SnO₂(101)–Re(0001) interface
functional: ML-r2SCAN+rVV10 with HSE06 band edges
Schottky barrier Φ_n: -0.03 eV

CuPd(110) on MgF2(100) (rutile structure)
functional: ML-r2SCAN+rVV10 with HSE06 band edges
Schottky barrier Φ_n: 2.96 eV